Compound & Space group & System & Method & Remark & Result \\
\hline
amorphous AsTeSe (atomic ratio As:Te:Se = 62:31:7) & - & - & ML-r2SCAN+D3 & a learned potential made the glass & per-atom formation energy 0.12 eV per atom \\
BaSnO3 & Pm-3m & La dopant on a Ba site & ML-DD-RSH-CAM & further charges may be stable & (+/0) CTL above the VBM 3.62 eV \\
single-layer ZrNCl in contact with Nb2CS2 & - & - & ML-r2SCAN+rVV10 with HSE06 band edges & this method failed a lab check & barrier height ΦBn 1.11 eV \\
GaP(110)–VNi2 interface & - & - & ML-r2SCAN with HSE06 band edges & this method failed a lab check & barrier height ΦBn 1.20 eV \\
(101)-oriented TiCo surface & P4/mmm & - & ML-RPBE & - & DFT (RPBE) adsorption energy for O* -2.32 eV \\
Ba5Hf2Tc3O15 & P1 & - & ML-r2SCAN meta-GGA & - & formation energy per atom -2.89 eV per atom \\
monolayer α-In2Se3 (tetrahedral In down) on Ti(10-11) & - & - & ML-r2SCAN+rVV10 & - & Wad (unrelaxed) 6.28 J m⁻² \\
bilayer Ca2FeO3Br & - & - & ML-r2SCAN+rVV10 & this method failed a lab check & W_sep 0.308 J m⁻² \\